* Y2Be2B2C3O14 (P-1): ML-r²SCAN shifted to the HSE06 gap Δn (long-wavelength limit) 0.091
* Na4CuAgAs2 (C2/m): ML-r²SCAN+rVV10 shifted to the HSE06 gap Δn (long-wavelength limit) 0.82
* Bi2SnO4 (Pnma): ML-r²SCAN shifted to the HSE06 gap + spin-orbit coupling Δn (long-wavelength limit) 0.136
* SrYAl3O7 (Cmm2): ML-r²SCAN shifted to the HSE06 gap Δn (long-wavelength limit) 0.0214
* Y2FeZrS6 (P2_1/c): ML-r²SCAN shifted to the HSE06 gap Δn (long-wavelength limit) 0.112
* C16H20Te2 (C222_1): ML-r²SCAN+rVV10 shifted to the HSE06 gap Δn (long-wavelength limit) 0.165
* ScFe3Te6O18 (P4mm): ML-r²SCAN+U+rVV10 shifted to the HSE06 gap Δn (long-wavelength limit) 0.061
* SnTiO3 (Imma): ML-r²SCAN shifted to the HSE06 gap Δn (long-wavelength limit) 0.073
* Al(TeO3)(OH) (P2_1/m): ML-r²SCAN shifted to the HSE06 gap Δn (long-wavelength limit) 0.124
* C28H24Pa2O4S2 (P-1): ML-r²SCAN+rVV10 shifted to the HSE06 gap Δn (long-wavelength limit) 0.32
* Sr4SnCo3Ge8O24 (P1): ML-r²SCAN+U shifted to the HSE06 gap Δn (long-wavelength limit) 0.028
* NaBa3AsO6 (R-3c): ML-r²SCAN shifted to the HSE06 gap Δn (long-wavelength limit) 0.0092
* Ba2HgTe2 (Pc): ML-r²SCAN+rVV10 shifted to the HSE06 gap Δn (long-wavelength limit) 0.128
* FrRbCu2Se2 (Cm): ML-r²SCAN+rVV10 shifted to the HSE06 gap Δn (long-wavelength limit) 0.28
* Rb2HfSeS2 (P-4m2): ML-r²SCAN+rVV10 shifted to the HSE06 gap Δn (long-wavelength limit) 0.043
* YSi2N3 (C2/m): ML-r²SCAN shifted to the HSE06 gap Δn (long-wavelength limit) 0.097
* Y2O2(O2) (C2/m): ML-r²SCAN shifted to the HSE06 gap Δn (long-wavelength limit) 0.118
* Li3Ag2Bi5P10O35 (P-1): ML-r²SCAN shifted to the HSE06 gap + spin-orbit coupling Δn (long-wavelength limit) 0.032
* Pb3SCl7 (Cm): ML-r²SCAN+U+rVV10 shifted to the HSE06 gap Δn (long-wavelength limit) 0.193
* NaTlCeS3 (Pnnm): ML-r²SCAN shifted to the HSE06 gap Δn (long-wavelength limit) 0.206
* NiTeBr2 (P-1): ML-r²SCAN+rVV10 shifted to the HSE06 gap Δn (long-wavelength limit) 0.49
* Sr2BiAsF10 (Pbcm): ML-r²SCAN shifted to the HSE06 gap Δn (long-wavelength limit) 0.027
* KTmP4O12 (P21/c): ML-r²SCAN shifted to the HSE06 gap Δn (long-wavelength limit) 0.0158
* C6H12N2O7As2 (Cc): ML-r²SCAN+rVV10 shifted to the HSE06 gap Δn (long-wavelength limit) 0.058
* TlV(CO3)(OH) (P6_3/m): ML-r²SCAN+rVV10 shifted to the HSE06 gap Δn (long-wavelength limit) 0.121
* Na5SnSb3 (P2_1/c): ML-r²SCAN+rVV10 shifted to the HSE06 gap Δn (long-wavelength limit) 0.163
* K2YCrTe4 (P2/m): ML-r²SCAN shifted to the HSE06 gap Δn (long-wavelength limit) 0.38
* Cs4SrH6 (R-3c): ML-r²SCAN+rVV10 shifted to the HSE06 gap Δn (long-wavelength limit) 0.0048
* Cs6Ca7Cl20 (C2/m): ML-r²SCAN shifted to the HSE06 gap Δn (long-wavelength limit) 0.0045
* KInF3 (C2/m): ML-r²SCAN shifted to the HSE06 gap Δn (long-wavelength limit) 0.088
* Ca2NbVO6 (P-1): ML-r²SCAN+U shifted to the HSE06 gap Δn (long-wavelength limit) 0.054
* Sr2Ca(OH)6 (P2_1/c): ML-r²SCAN shifted to the HSE06 gap Δn (long-wavelength limit) 0.0105